Surrogate-model predictions

alpha-Al2O3 [R-3c], Li occupying one Al site and the O monovacancy side by side by ML-estimated HSE06 (remark: shallow levels aren't counted) -> energy of the +2/+1 transition above the valence band top 0.57 eV
wurtzite AlN, Be_Al substitution paired with an extra, interstitial N atom by ML-predicted HSE06 (remark: shallow levels aren't counted) -> ε(+2/+1) referenced to the valence band edge 1 eV
α-quartz SiO2, nearest-neighbor pair of interstitial N and a Sb_Si substitution by estimated HSE06 (remark: shallow levels aren't counted) -> +2/+1 charge-state transition energy above the VBM 0.83 eV
β-Ga2O3, Mg_Ga-Mn_i complex by surrogate HSE06 (remark: shallow levels aren't counted) -> +2/+1 level, VBM-referenced 1.89 eV
silicon, Pd_Si-Mn_i pair by ML-HSE06 (remark: shallow levels aren't counted) -> transition level above valence band (0/-1) 0.99 eV
HfO2 [Pca21], 1NN complex of an extra Cr atom between lattice sites with a single W atom replacing Hf by ML-predicted HSE06 (remark: shallow levels aren't counted) -> +4/+3 level, VBM-referenced 2.58 eV
hexagonal GaN, As on Ga's site next to N on Ga's site by ML-predicted HSE06 (remark: shallow levels aren't counted) -> ε(+3/+2) referenced to the valence band edge 0.56 eV
cubic diamond (C), As on C's site next to interstitial N by ML-HSE06 (remark: shallow levels aren't counted) -> +1/0 level, VBM-referenced 1.79 eV